Wherever a method is named below, the value is a machine-learned estimate of what it would give, not a calculation or measurement. Some random noise has been added.

At the estimated HSE06 level, the trapping energy (energy released when the neutral cluster binds one more neutral interstitial) for an interstitial S atom held at a vacant site bordered by one Al in substitutional positions in germanium is 3.61 eV.
Here the work of separation (relaxed separated slabs minus the joined interface, per unit area, with the impurity on its preferred side) for Ni(001)/N-ended TaN(11-21) (ε-TaN structure) with Cl at 12.4 atoms per nm² between film and substrate (remark: this method has passed no lab check, and failed one on pairs that react) is given by estimated r2SCAN+rVV10 as 2.3 J/m².
For the incremental binding energy (separate cluster and interstitial minus the combined complex, all neutral) of W at an interstitial site added to the Ga4V complex in silicon, estimated HSE06 yields about 1.9 eV.
Estimated relaxed separation energy per unit area for the Mo(110)/SiO2(100) (rutile structure) interface with 3.0 atoms/nm² of N (remark: this method failed a lab check: a work of adhesion's change between two substrates) (estimated r2SCAN+rVV10): about 1.10 J/m2.
The table lists the estimated HSE06 neutral-pair binding energy (positive when the pair is more stable than its separate neutral parts) for B at an interstitial site and the Na interstitial side by side in SiGe, ordered as zinc blende (the real alloy is random) as 1.1 eV.
Result for the defect formed when the Mo monovacancy captures a single Cu adatom in monolayer MoTe2, estimated HSE06 level, neutral-pair binding energy: 2.3 eV.
Q: What is the estimated HSE06 pairwise binding energy for the Bi_Si substitutional defect with a single P atom replacing Ge as its nearest neighbour in SiGe (remark: all defects neutral)? A: about 0.61 eV.
Question: For Ir(111)/Si3N4(0001) (α-silicon nitride structure) with F at 13.5 atoms per nm² between film and substrate (remark: not checked against measurements), what is the relaxed work of separation (impurity left on the energetically preferred surface) in estimated r2SCAN? Answer: 0.53 J/m².
Here the defect binding energy (pair and separate parts all uncharged, positive means bound) for the Pt interstitial next to an extra Cl atom between lattice sites in GeO2 (P42/mnm) is given by estimated HSE06 as 2.85 eV.
Turning to AlAs with H at an interstitial site sitting right next to Bi on the As sublattice (remark: all defects neutral), the estimated HSE06 defect-pair binding energy amounts to 0.4 eV.
In this work, the neutral-state binding energy for substitutional Cr on the Si site as a nearest neighbour of one Na atom in an interstitial position in SiGe, ordered as zinc blende (the real alloy is random) at the estimated HSE06 level is 1.3 eV.
Our estimated r2SCAN estimate of the relaxed separation work for monoclinic tungsten trioxide-type WO3(010) covered first with F impurities at 3.6e14 cm⁻² and then with Pt(001) (remark: not checked against measurements) is 0.7 J/m2.
